Compound, Functional, Remark, ΦBn [eV]
P2_1/c molybdenum dioxide (100)/P6_3mc zinc oxide (11-20) contact, ML-r2SCAN+rVV10 with HSE06 band edges, this method failed a lab check, 0.00
P-62m tantalum nitride (10-10)/Pnma zirconium(IV) nitride (100) contact, ML-r2SCAN+rVV10 with HSE06 band edges, this method failed a lab check, 0.19
P-3m1 tantalum hemicarbide (01-11)/R-3m yttrium oxyfluoride (0001) contact, ML-r2SCAN+rVV10 with HSE06 band edges, this method failed a lab check, 2.43
P6_3/mmc titanium silicon carbide (10-12)/F-43m aluminum antimonide (110) contact, ML-r2SCAN+rVV10 with HSE06 band edges, this method failed a lab check, 0.94
Fd-3m LiZn(111)/Pnma strontium stannate (010) contact, ML-r2SCAN+rVV10 with HSE06 band edges, this method failed a lab check, 0.16
P4/mbm Ta3B2(110)/Ibam Ba2ZnBi2(010) contact, ML-r2SCAN+rVV10 with HSE06 band edges, this method failed a lab check, 0.08
P63/mmc Ta3AlC2(0001) on Amm2 BaTiO3(010), ML-r2SCAN+rVV10 with HSE06 band edges, this method failed a lab check, 0.15
P6_3/mmc nickel antimonide (0001)/I4/mmm Ba2ZrS4(001) contact, ML-r2SCAN+rVV10 with HSE06 band edges, this method failed a lab check, -0.60
Fm-3m Ag(110) on P2/c GdTaO4(001), ML-r2SCAN+rVV10 with HSE06 band edges, this method failed a lab check; 4f levels left out, 0.97
Im-3m Ta(110) on C2/m Zn2V2O7(021), ML-r2SCAN+rVV10 with HSE06 band edges, this method failed a lab check, 0.28
R-3m PtCoO2(01-12) on Pca21 HfO2(100), ML-r2SCAN+rVV10 with HSE06 band edges, this method failed a lab check, 2.66
Fm-3m ScAs(100) on Cc Cu2SiSe3(010), ML-r2SCAN+rVV10 with HSE06 band edges, this method failed a lab check, 0.74
I4/mmm indium(001)/F-43m ScPtSb(110) contact, ML-r2SCAN+rVV10 with HSE06 band edges, this method failed a lab check, 0.81
I4/mmm molybdenum disilicide (001)/I-42d silver indium telluride (110) contact, ML-r2SCAN+rVV10 with HSE06 band edges, this method failed a lab check, 0.09
I4/mcm Zr2Ni(101) on Cmcm YBO3(100), ML-r2SCAN+rVV10 with HSE06 band edges, this method failed a lab check, 2.39
Fm-3m titanium nitride (100)/Cmc2_1 potassium trisulfide (100) contact, ML-r2SCAN+rVV10 with HSE06 band edges, this method failed a lab check, 0.71
"P6_3/mmc Ti2GaN(0001)/Fm-3m sodium chloride (100) contact, fit 2", ML-r2SCAN+rVV10 with HSE06 band edges, this method failed a lab check, 1.11
P-3m1 tantalum hemicarbide (01-11)/F-43m YNiBi(110) contact, ML-r2SCAN+rVV10 with HSE06 band edges, this method failed a lab check, 0.13
Im-3m Mo(110) on I4/mmm La2O2Te(101), ML-r2SCAN+rVV10 with HSE06 band edges, this method failed a lab check, 1.23
P63/mmc Co(0001) on C2/m In2Ge2O7(010), ML-r2SCAN+rVV10 with HSE06 band edges, this method failed a lab check, 0.36
Fm-3m calcium(100)/Fm-3m rubidium hexachloroplumbate (111) contact, ML-r2SCAN+rVV10 with HSE06 band edges, this method failed a lab check, -0.65
R-3m SrSn2As2(0001)/Cmcm magnesium dititanate (001) contact, ML-r2SCAN+rVV10 with HSE06 band edges, this method failed a lab check, 1.16
Pbcn ditungsten carbide (111)/P6_3/mmc molybdenum disulfide (0001) contact, ML-r2SCAN+rVV10 with HSE06 band edges, this method failed a lab check, 0.59
Fm-3m Al(111) on P2/c YTaO4(001), ML-r2SCAN+rVV10 with HSE06 band edges, this method failed a lab check, 0.81